formula  space group  method  remark  result
Co41Pt6W53 metallic glass  -  ML-r2SCAN meta-GGA  a learned potential made the glass  energy of formation from the elements 0.28 eV atom⁻¹
LiScSnO4  Pc  ML-HSE06 hybrid DFT  -  estimated bandgap energy 4.99 eV
WNi4 in contact with BP(110)  -  ML-r2SCAN meta-GGA  -  γ_int 1.42 J m-2
(AlS)(BiF5)(BiF6)  P1  ML-r2SCAN+rVV10  -  K0 27.6 GPa